monoclinic copper protactinium sulfide (Cu2PaS3) in C2/m, #12; ML-r²SCAN+rVV10; cohesive energy: 5.16 eV/atom
BaMg2As2 (10-11) [P-3m1]/Rb2O (100) [Fm-3m] heterointerface; ML-r²SCAN+rVV10 with HSE06 band edges; conduction offset (film less substrate): -0.97 eV
cubic intermetallic Ni4InBi12 in Im-3, #204; ML-DFT-r2SCAN; longitudinal sound speed: 3.09 km/s
MnTe (10-10) [P63/mmc]/TiO2 (100) [P42/mnm] heterointerface; ML-r²SCAN+rVV10 with HSE06 band edges; conduction offset (film less substrate): 0.59 eV